Machine-learning estimates, not calculations

According to ML-r2SCAN+rVV10, orthorhombic nickel germanide (001) on top of orthorhombic Gd3GaO6(110) (remark: this method failed a lab check: work of separation) has a work of separation of 1.17 J/m².
At the ML-r2SCAN+rVV10 level, chalcopyrite silver gallium telluride (110) on top of trigonal GST(0001) shows a work of separation of 0.2 J/m².
At the ML-r2SCAN+rVV10 level, C15 ScNi2(111) on top of fcc gold(111) shows a work of separation of 3.48 J/m².
At the ML-r2SCAN+rVV10 level, bcc cesium(110) on top of orthorhombic magnesium tetraboride (101) (remark: this method failed a lab check: work of separation) shows a work of separation of 0.75 J/m².
According to ML-r2SCAN+rVV10, tetragonal titanium aluminide (110) on top of cubic PtSn2(111) has a work of separation of 1.89 J/m².
According to ML-r2SCAN+rVV10, fcc actinium(111) on top of tetragonal molybdenum dioxide (001) has a work of separation of 2.46 J/m².
At the ML-r2SCAN+rVV10 level, a film of titanium(0001) on Fe2P-structured palladium silicide (10−11) (remark: this method has passed no lab check, and failed one on pairs that react) shows a work of separation of 3.99 J/m².
At the ML-r2SCAN+rVV10 level, B2 YAg(111) on top of cubic praseodymium hexaboride (111) shows a work of separation of 2.06 J/m².
At the ML-r2SCAN+rVV10 level, P6/mmm YCo5(11-21) on P4mm PbTiO3(100) (remark: this method failed a lab check: work of separation) shows a work of separation of 2.15 J/m².
According to ML-r2SCAN+rVV10, orthorhombic aluminum tetraoxycarbide (010) on top of tetragonal InPS4(100) has a work of separation of 1.33 J/m².
At the ML-r2SCAN+rVV10 level, P-6m2 WC(10-10) on P4/nmm PrOCl(001) (remark: this method failed a lab check: work of separation) shows a work of separation of 0.42 J/m².
At the ML-r2SCAN+rVV10 level, I-42d CuAlS2(110) on Fddd Sc2S3(001) shows a work of separation of 1.33 J/m².
At the ML-r2SCAN+rVV10 level, cubic LaRu2(111) on top of hexagonal Pt2B(0001) shows a work of separation of 3.31 J/m².
At the ML-r2SCAN+rVV10 level, tetragonal AgLaOS(001) on top of cubic rubidium fluoride (100) shows a work of separation of 0.78 J/m².
At the ML-r2SCAN+rVV10 level, Pd(111) on TaN(11−20) (ε-TaN structure) (remark: this method has passed no lab check, and failed one on pairs that react) shows a work of separation of 2.35 J/m².
According to ML-r2SCAN+rVV10, a film of rhodium(001) on rock salt-structured tantalum carbide (001) (remark: this method has passed no lab check, and failed one on pairs that react) has a work of separation of 4.05 J/m².
According to ML-r2SCAN+rVV10, hexagonal zirconium(10-11) on top of cubic cesium chloride (110) (remark: this method failed a lab check: work of separation) has a work of separation of 0.83 J/m².
At the ML-r2SCAN+rVV10 level, cubic Mo3Ge(100) on top of L12 NbRh3(100) shows a work of separation of 4.38 J/m².
According to ML-r2SCAN+rVV10, C15 HfMo2(100) on top of A15 Nb3Te(100) has a work of separation of 5.28 J/m².
At the ML-r2SCAN+rVV10 level, a film of indium(101) on rock salt-structured tantalum carbide (110) (remark: this method has passed no lab check, and failed one on pairs that react) shows a work of separation of 2.52 J/m².
According to ML-r2SCAN+rVV10, R-3m LiPb(11-20) on Fm-3m NaCl(100) (remark: this method failed a lab check: work of separation) has a work of separation of 0.3 J/m².
According to ML-r2SCAN+rVV10, fcc palladium(110) on top of rhombohedral CuRhO2(01-12) (remark: this method failed a lab check: work of separation) has a work of separation of 2.16 J/m².
At the ML-r2SCAN+rVV10 level, β-W(110) on top of bcc lithium(100) shows a work of separation of 2.48 J/m².
At the ML-r2SCAN+rVV10 level, a film of titanium nitride (001) on zircon-structured yttrium orthovanadate (110) (remark: this method failed a lab check: a work of adhesion's change between two substrates) shows a work of separation of 1.01 J/m².